Within ML-r2SCAN, orthorhombic BeGaAlO4 in Pnma, no. 62 (calculated at 300 K) is found to have a lattice thermal conductivity without isotope scattering of 17.3 W m⁻¹ K⁻¹.

Within ML-RPBE, tetragonal CoNiZn2(111) in P4/mmm, no. 123 is found to have an Ead of O using RPBE of 0.26 eV.

Within ML-r2SCAN+rVV10, amorphous Mn–Co (71 at.% Mn and 29 at.% Co, mass density 2.342 g cm⁻³) (remark: a learned potential made the glass) is found to have an energy of formation ΔEf of 0.23 eV per atom.

amorphous Zr82Sr18 oxide was studied in ML-r2SCAN+rVV10 (remark: a learned potential made the glass), where its Young's modulus (Y) equals 117 GPa.

Within ML-HSE06, orthorhombic YNb2RuO8 in Cmmm, no. 65 is found to have a predicted bandgap of 1.69 eV.

Within ML-r2SCAN+rVV10, rhombohedral MgCN2 (01-12) with an orthorhombic AuSn4 (010) overlayer (remark: this method failed a lab check) is found to have a work of separation of 0.35 J/m².

monoclinic YMg2TaO6 in Pc, no. 7 was studied in ML-G0W0 with spin-orbit coupling, where its predicted bandgap equals 6.76 eV.

rhombohedral AlBO3 in R-3c, no. 167 was studied in ML-r2SCAN, where its ε_inf equals 3.05.

Within an ML model of the study of adsorption in HSE06+D4 (starting from r2SCAN+rVV10's structures), rhombohedral CsLaBr6(11-20) in R-3, no. 148 is found to have a ΔE_ads(CO) at the HSE06-D4 level of -0.27 eV.

trigonal YMg2SnPt6Au6 in P-3m1, no. 164 was studied in ML-PBEsol, where its formation energy from the elements equals -0.48 eV per atom.

Within ML-HSE06 with spin-orbit coupling where it matters, over all directions, orthorhombic YAgSnS3 in Pnma, no. 62 is found to have a CBM effective mass of 0.64 m_e.

Al and Co on each other's sites in Co5Al3 in Pbam (charge: 0) was studied in ML-r2SCAN, where its formation energy of a close antisite pair equals 0.44 eV.

the Hg0.4375Mg0.5625S/AlSb heterojunction (substrate: InP(001)) was studied in ML-HSE06 + spin-orbit coupling (remark: this method failed a lab check), where its conduction-band edge of AlSb above that of Hg0.4375Mg0.5625S equals 0.86 eV.

ScAlTe3 in Pnnm was studied in ML-HSE06+D3, where its predicted bandgap equals 1.44 eV.

Within ML-r2SCAN, orthorhombic CoAu4 in Fmmm, no. 69 is found to have an incompressibility of 151 GPa.

Rb2AcBiS4 in P2/m was studied in ML-HSE06, where its predicted bandgap equals 2.74 eV.

Within ML-r2SCAN, monoclinic BaCu3C2N4F4(20-1) in Cm, no. 8 is found to have a valence band maximum below the vacuum level of 5.42 eV.

monoclinic Sr4YIr5O15 in C2/m, no. 12 was studied in ML-r2SCAN+U, where its incompressibility equals 173 GPa.

orthorhombic YbCoGaO4 in Cmce, no. 64 was studied in ML-r2SCAN+U, where its predicted bandgap equals 0.43 eV.

tetragonal CdMnIn4S8 in P-4, no. 81 was studied in ML-HSE06, where its predicted bandgap equals 2.50 eV.

rhombohedral La9Al7In14Sb6 in R-3m, no. 166 was studied in ML-r2SCAN, where its modulus of rigidity equals 32.9 GPa.

Within ML-r2SCAN, Ba4RuH10 in Cmmm is found to have a CBM effective mass of 0.98 m_e.

a film of cubic NaF (100) on orthorhombic BaTiO3 (010) was studied in ML-r2SCAN+rVV10 with HSE06 band edges, where its valence-band edge of NaF above that of BaTiO3 equals -2.64 eV.

Within ML-r2SCAN, tetragonal YMg3Sb in P4/nmm, no. 129 is found to have a modulus of rigidity of 24.5 GPa.

the Ga (010)/Nb2O5 (100) interface was studied in ML-r2SCAN+rVV10 with HSE06 band edges, where its φBn equals 0.27 eV.

Within ML-r2SCAN+rVV10, HgAsS3 (2L) (remark: this method failed a lab check) is found to have a work of separation of 0.298 J/m².

Within ML-r2SCAN, Li3Si5Ru2 in C2 is found to have an ωp of 2.46 eV.

Within ML-r2SCAN, orthorhombic BaLa2S4 in Pnma, no. 62 is found to have an optical dielectric constant calculated with r2SCAN of 5.52.

amorphous Ni71Y29 oxynitride with 62% N was studied in ML-r2SCAN+rVV10 (remark: a learned potential made the glass), where its mass density (ρ) equals 5.71 g/cc.

Within ML-r2SCANh, In6As10SeO26 in R-3 is found to have a predicted bandgap of 3.57 eV.

Within ML-r2SCAN, tetragonal TaRu5Si4 in P4/mmm, no. 123 is found to have an incompressibility of 275 GPa.

monoclinic C17H16BrMoO in P2_1, no. 4 was studied in ML-r2SCAN+rVV10, where its effective mass of holes equals 17.8 m_e.